Neural-network predictions for materials that may not exist:

crystal; space group; case; functional; remark; result
Co3AlSnS2; R-3m; F on S's site; ML-r2SCAN with HSE06 band edges; further charges may be stable; transition level ε(0/-) measured from the VBM 0.53 eV
NaNO; No. 14; hydrogen dopant on an oxygen site (HO); ML-DD-RSH-CAM; further charges may be stable; transition level ε(+/0) measured from the VBM 3.23 eV
TaSnGaO6; No. 102; -; ML-r2SCAN+rVV10; -; predicted energy band gap 2.93 eV
amorphous Sn52Zn18S18Ga12 oxide; -; -; ML-r²SCAN; a learned potential made the glass; ε(0) 12.1
HgBa4; No. 166; -; ML-r²SCAN; -; unscreened plasma frequency 1.83 eV
amorphous B48Zn40La12 oxide; -; -; ML-r2SCAN+rVV10; a learned potential made the glass; formation energy per atom (E_form) -2.41 eV/atom
Ag2ZnSnS4; I-42m; at 300 K; ML-r²SCAN; -; κ_lat without phonon-isotope scattering 1.25 W/mK
Y3BiTeO; P1; -; ML-PBEsol; -; bulk modulus K 66 GPa
amorphous In81Mg12Al7 oxide; -; -; ML-r2SCAN+rVV10; a learned potential made the glass; formation energy per atom (E_form) -1.99 eV/atom
KBiSe2; P63mc; (10-10) surface; ML-RPBE; -; ΔE_C (RPBE) 4.74 eV
Cu alloyed with S (T = 400 K); -; -; ML-r²SCAN; -; grain boundary segregation free energy -1.04 eV
Co alloyed with Zn (T = 600 K); -; -; ML-r²SCAN; -; grain boundary segregation free energy -0.15 eV